Ca1 Fe2 Mo1 O24 P6 Sb1 (P1, #1)
functional: ML-r2SCAN+U
elastic shear modulus: 41 GPa

glassy silicon magnesium yttrium oxide (Si₀.₈₄Mg₀.₁Y₀.₀₆O₁.₈₇)
functional: an ML model of a learned potential
density: 2.4 g/cm3